Machine-learning estimates, not calculations

We ran estimated HSE06 on Ge on Zr's site next to Y on Hf's site in HfZrO4 [Pc] (an ordered alloy) (remark: shallow levels aren't counted) and found that its transition level above valence band (-1/-3) is 4.36 eV.
When the C_N-Lu_Al complex in wurtzite AlN is calculated with ML-estimated HSE06 (remark: shallow levels aren't counted), the location of ε(+3/+1) above the valence band edge is 0.6 eV.
We ran ML-HSE06 on the I_O-K_i complex in wurtzite BeO (remark: shallow levels aren't counted) and found that its thermodynamic +2/0 level above the valence band is 7.04 eV.
When C on O's site next to interstitial C in monoclinic Ga2O3 is calculated with ML-predicted HSE06 (remark: shallow levels aren't counted), the thermodynamic +1/0 level above the valence band is 2.55 eV.
When the Cu_i defect next to the H interstitial in Si-I is calculated with ML-predicted HSE06 (remark: shallow levels aren't counted), the +2/0 level relative to the VBM is 0.04 eV.
We ran ML-HSE06 on a complex of a Cu atom occupying a Ca site and Ta replacing a Ca atom in CaF2 [Fm-3m] (remark: shallow levels aren't counted) and found that its ε(+3/+2) referenced to the valence band edge is 2.39 eV.
We ran surrogate HSE06 on the C_Al-C_i pair in α-Al2O3 (remark: shallow levels aren't counted) and found that its thermodynamic charge transition level (0/-1) from the valence band is 4.41 eV.
When O on C's site next to Ta on Si's site in 3C-SiC is calculated with ML-estimated HSE06 (remark: shallow levels aren't counted), the ε(+3/+2) above the valence band maximum is 0.85 eV.
We ran estimated HSE06 on the N_O-Sc_La pair in rhombohedral LaAlO3 [R-3c] (remark: shallow levels aren't counted) and found that its +4/+3 thermodynamic level (from VBM) is 0.55 eV.
When Al on the B site next to a H interstitial in cubic BAs [F-43m] is calculated with ML-predicted HSE06 (remark: shallow levels aren't counted), the ε(0/-1) referenced to the valence band edge is 0.88 eV.
We ran surrogate DFT-HSE06 on a complex of a Si vacancy and a vanadium interstitial in zinc-blende Si0.5Ge0.5 (compositionally ordered alloy) (remark: shallow levels aren't counted) and found that its (-/2-) defect level above the top of the valence band is 1.05 eV.
When a single Ag atom replacing Zr immediately neighbouring a single Ge atom replacing Zr in monoclinic ZrO2 is calculated with ML-HSE06 (remark: shallow levels aren't counted), the thermodynamic charge transition level (-1/-2) from the valence band is 1.85 eV.
When a N_P substitution beside iron on the indium site in zinc-blende InP is calculated with surrogate HSE06 (remark: shallow levels aren't counted), the position of the 0/-1 level above the VBM is 0.62 eV.
When a single Cl atom replacing O adjacent to a single Zn atom replacing Y in cubic Y2O3 is calculated with estimated HSE06 (remark: shallow levels aren't counted), the ε(+1/0) − E_V is 0.83 eV.
When a vacancy left by a missing Si atom and one Ca atom in place of a host Si atom on neighbouring sites in α-quartz SiO2 is calculated with ML-predicted HSE06 (remark: shallow levels aren't counted), the thermodynamic +1/0 level above the valence band is 1.21 eV.
When a nearest-neighbor pair of a Cl atom at an interstitial site and Zr substituting for B in hexagonal BN is calculated with ML-predicted HSE06 (remark: shallow levels aren't counted), the energy of the +2/+1 transition above the valence band top is 2.05 eV.
When the Br_As substitutional defect and a vacant Al site side by side in zinc-blende AlAs is calculated with surrogate HSE06 (remark: shallow levels aren't counted), the +1/0 level relative to the VBM is 0.51 eV.
When one Ni atom in an interstitial position and interstitial Hf on neighbouring sites in monoclinic HfO2 is calculated with ML-predicted HSE06 (remark: shallow levels aren't counted), the -2/-3 level relative to the VBM is 5.66 eV.
When O at an interstitial site and Hf on the Ga sublattice side by side in wurtzite GaN is calculated with surrogate HSE06 (remark: shallow levels aren't counted), the energy of the +1/-1 transition above the valence band top is 2.08 eV.
When substitutional Ga on the Ti site directly beside the Be interstitial in anatase TiO2 is calculated with estimated HSE06 (remark: shallow levels aren't counted), the position of the +2/+1 level above the VBM is 0.52 eV.
We ran estimated HSE06 on Sn on Si's site next to a vacancy of N in Si2N2O [Cmc21] (remark: shallow levels aren't counted) and found that its transition level above valence band (-1/-2) is 5.63 eV.
When a complex of the Be-on-Si substitution and Sr on the Si sublattice at nearest-neighbour separation in β-Si3N4 is calculated with ML-HSE06 (remark: shallow levels aren't counted), the transition level above valence band (-1/-2) is 1.91 eV.
We ran estimated HSE06 on the first-neighbour pair formed by S on the O sublattice and a single Ni interstitial in tetragonal rutile SnO2 (remark: shallow levels aren't counted) and found that its transition level above valence band (+4/+2) is 0.71 eV.
We ran ML-estimated HSE06 on a vacancy of In next to a vacancy of In in crystalline InGaZnO4, with Ga and Zn ordered in rows (remark: shallow levels aren't counted) and found that its -3/-4 thermodynamic level (from VBM) is 2.39 eV.
When the nearest-neighbour configuration of Cl occupying one S site and one Si atom in place of a host W atom in bulk 2H-WS2 is calculated with estimated HSE06 (remark: shallow levels aren't counted), the transition level above valence band (0/-1) is 0.15 eV.
When the As_Sn-Ba_Sn complex in α-SnO [P4/nmm] is calculated with surrogate HSE06 (remark: shallow levels aren't counted), the +1/-1 level relative to the VBM is 0.45 eV.
When a vanadium interstitial defect complexed with a Zr-for-Hf substitution in hafnium silicate (HfSiO4) [I41/amd] is calculated with ML-estimated DFT-HSE06 (remark: shallow levels aren't counted), the (+1/0) thermodynamic transition level above the valence band edge is 4.86 eV.
We ran ML-predicted HSE06 on Ag replacing a Zn atom paired with an extra, interstitial Mn atom in wurtzite ZnO (remark: shallow levels aren't counted) and found that its transition level above valence band (+2/+1) is 1.08 eV.
We ran ML-HSE06 on the O interstitial in the first coordination shell of the Br-on-O substitution in bixbyite In2O3 (remark: shallow levels aren't counted) and found that its location of ε(+3/+2) above the valence band edge is 0.36 eV.